Q: What does ML-RPBE give for the (11-20) surface of Hf3Zr6Ge5C4 [R3m]?
A: The adsorption energy of atomic hydrogen at the GGA-RPBE level is -0.7 eV.

Task: estimate the ML-RPBE result for the (100) surface of LaNi4In [F-43m].
Answer: adsorption energy of atomic carbon at the GGA-RPBE level 2.3 eV

Q: What does ML-r2SCAN give for the (010) surface of Hf3RhC [Cmcm]?
A: The adsorption energy E_ads of H at the r2SCAN level is -1.1 eV.

Q: What does ML-RPBE give for the (201) surface of Th2Co2In [P4/mbm]?
A: The DFT-RPBE H2O adsorption energy is -0.5 eV.

Q: What does ML-BEEF-vdW, on RPBE's structures give for the (201) surface of RhN [P222_1]?
A: The ΔE_ads of H* (DFT, BEEF-vdW) is -0.5 eV.

Q: What does ML-r2SCAN give for the (0001) surface of SnTe2 [P-3m1]?
A: The ΔE_CH3* (r2SCAN) is 1.1 eV.

Task: estimate the ML-BEEF-vdW, on RPBE's structures result for the (114) surface of SrNi2Sb2 [I4/mmm].
Answer: ΔE_ads of S* (DFT, BEEF-vdW) -1.3 eV

Q: What does ML-RPBE give for the (101) surface of TiV4Si3 [I4/mcm]?
A: The adsorption energy of atomic hydrogen at the GGA-RPBE level is -1.0 eV.

Task: estimate the ML model of the study of adsorption in HSE06+D4 (starting from r2SCAN's structures) result for the (100) surface of BaBe3Se4 [P-43m].
Answer: energy of adsorption of CO from the D4-corrected HSE06 hybrid functional -0.7 eV

Task: estimate the ML-RPBE result for the (10-12) surface of ErAgPb [P63mc].
Answer: adsorption energy of atomic hydrogen at the GGA-RPBE level -0.5 eV

Q: What does an ML model of the study of adsorption in HSE06 (starting from r2SCAN+rVV10's structures) give for the (100) surface of CaY3In2W12 [Pm]?
A: The O adsorption energy (HSE06) is -1.9 eV.

Q: What does ML-RPBE give for the (10-10) surface of Ti2Si3Zn [P63/mmc]?
A: The adsorption energy of atomic hydrogen at the GGA-RPBE level is -0.2 eV.

Q: What does an ML model of the study of adsorption in HSE06 (starting from r2SCAN's structures) give for the (011) surface of SnSi3O8 [Immm]?
A: The H adsorption energy (HSE06) is 0.3 eV.

Task: estimate the ML-RPBE result for the (121) surface of orthorhombic perovskite LaCrO3.
Answer: adsorption energy of atomic nitrogen at the GGA-RPBE level 0.9 eV

Q: What does an ML model of the study of adsorption in HSE06+D4 (starting from r2SCAN's structures) give for the (010) surface of TaTiO3 [Pnma]?
A: The O* adsorption energy ΔE_ads (hybrid DFT, HSE06+D4) is -1.9 eV.

Q: What does an ML model of the study of adsorption in HSE06 (starting from r2SCAN's structures) give for the (210) surface of SrYAgS3 [Pnma]?
A: The H adsorption energy (HSE06) is 1.1 eV.

Q: What does ML-r2SCAN give for the (001) surface of BaPd2O4 [I4_1/a]?
A: The ΔE_H2O* (r2SCAN) is -0.9 eV.

Q: What does ML-r2SCAN give for the (103) surface of Mo3Yb4Si [I4/mmm]?
A: The ΔE_H2O* (r2SCAN) is -0.9 eV.

Task: estimate the ML-RPBE result for the (001) surface of LaVO4 [I4_1/a].
Answer: adsorption energy of atomic nitrogen at the GGA-RPBE level 2.5 eV

Task: estimate the ML-r2SCAN result for the (10-14) surface of Sr2Ir8Au3 [R3m].
Answer: adsorption energy E_ads of S at the r2SCAN level -2.8 eV

Task: estimate the ML model of the study of adsorption in HSE06 (starting from r2SCAN's structures) result for the (112) surface of MgZr5Ir6 [Immm].
Answer: ΔE_ads(CO) at the HSE06 level -2.1 eV

Task: estimate the ML-RPBE result for the (100) surface of Sc2CrMn5S2 [P4/mbm].
Answer: adsorption energy of atomic hydrogen at the GGA-RPBE level -0.7 eV

Q: What does an ML model of the study of adsorption in HSE06 (starting from r2SCAN's structures) give for the (110) surface of Au2AlO6 [Pbcn]?
A: The F adsorption energy (HSE06) is 1.1 eV.

Task: estimate the ML model of the study of adsorption in HSE06+D4 (starting from r2SCAN's structures) result for the (107) surface of Ta8Ag [I4/mmm].
Answer: energy of adsorption of CO from the D4-corrected HSE06 hybrid functional -3.4 eV